Estimates for ideal, clean interfaces

crystal & functional & remark & work of separation W_sep [J m-2] \\
\hline
YbHg (110) [Pm-3m]/NiSi (001) [Pnma] & surrogate r2SCAN+rVV10 & - & 2.36 \\
P42/mnm V8N(100) on Fm-3m K2Se(111) & surrogate r2SCAN+rVV10 & this method failed a lab check: work of separation & 0.97 \\